Ce2Zn5Sn in Cmcm | ML-r²SCAN, quasi-harmonic to first order | αV/3 at 300 K (r2SCAN): 15.7 10⁻⁶/K